Machine-learning estimates for known or invented materials (not first-principles results):

Calculations on LaZn4Au (#216) with ML-r2SCAN yield an elastic constant C12 of 72 GPa.
Calculations on Hf2Os3Ti (P63/mmc) with ML-r2SCAN yield an elastic constant C12 of 196 GPa.
With ML-r2SCAN, we obtain for CaTi2Sb4 (I4/mmm) an elastic constant C12 of 48 GPa.
With ML-r2SCAN, we obtain for Ba2Ni3AlGe4 (#115) an elastic constant C12 of 35 GPa.
Calculations on Hf6Ta3Ti2Nb9Sn16 (#156) with ML-r2SCAN yield an elastic constant C12 of 92 GPa.
Calculations on MgGa2Se2S2 (#1) with ML-r2SCAN yield an elastic constant C12 of 28 GPa.
With ML-r2SCAN+rVV10, we obtain for Gd4Ag2Te3IrPt3 (P21/m) an elastic constant C12 of 70 GPa.
With ML-r2SCAN, we obtain for Sr9InP5Pd3 (#131) an elastic constant C12 of 28 GPa.
With ML-r2SCAN, we obtain for Nb3V2W3C7 (#176) an elastic constant C12 of 180 GPa.
With ML-r2SCAN, we obtain for V2PtTa (P21/m) an elastic constant C12 of 147 GPa.
With ML-r2SCAN, we obtain for Pt5Zn6 (#71) an elastic constant C12 of 139 GPa.
With ML-r2SCAN, we obtain for LaIr2Al2B (#123) an elastic constant C12 of 88 GPa.